Calculated results with some random noise added

approximate HSE06 gives O at a site normally held by N and substitutional C on the N site on neighbouring sites in wurtzite AlN a binding energy (positive if they attract) (C_N(0) + O_N(+1) → C_N–O_N(+1)) of 0.13 eV.
approximate HSE06 gives Ti replacing a Hf atom beside a Sc atom occupying a Hf site in Hf0.5Zr0.5O2 in hafnia's polar orthorhombic form, with Hf and Zr in alternate (001) planes (remark: the host may rearrange around Sc_Hf–Ti_Hf(+1); the host may rearrange around Sc_Hf–Ti_Hf(+2)) a transition level below conduction band (+2/+1) of 5.14 eV.
approximate HSE06 predicts that La on Zr's site next to a vacancy of O in zircon (ZrSiO4) has a binding energy (positive if they attract) (La_Zr(-1) + v_O(+2) → La_Zr–v_O(+1)) of 1.13 eV.
approximate HSE06 predicts that a complex of O replacing an As atom and a V_Al vacancy in B3 AlAs (remark: v_Al can rearrange into a lower defect) has a binding energy in the neutral charge state of 3.11 eV.